Surrogate-model predictions

ML-estimated r2SCAN+rVV10 gives Pnma Mg2SiO4(010) on R-3m KNdTe2(10-14) a work of separation of 1.2 J m-2. ML-estimated r2SCAN+rVV10 predicts that a cubic La(100)/Nb3Si(100) junction has a work of separation of 3.1 J m-2. ML-estimated r2SCAN+rVV10 gives a Ta(111)/Gd2BiO2(101) junction a work of separation of 2.7 J m-2. ML-estimated r2SCAN+rVV10 gives a Mo3Ga(111)/Rb2TeCl6(111) junction (remark: this method failed a lab check: work of separation) a work of separation of 1.6 J m-2. ML-estimated r2SCAN+rVV10 gives a NiSi(001)/Re(0001) junction a work of separation of 4.2 J m-2. ML-estimated r2SCAN+rVV10 gives a FePt(100)/ThN(100) junction a work of separation of 3.6 J m-2. ML-estimated r2SCAN+rVV10 gives a WSe2(0001)/LaNbO4(110) junction a work of separation of 0.4 J m-2. ML-estimated r2SCAN+rVV10 gives a SrMg(111)/SrAg5(11-21) junction a work of separation of 1.6 J m-2.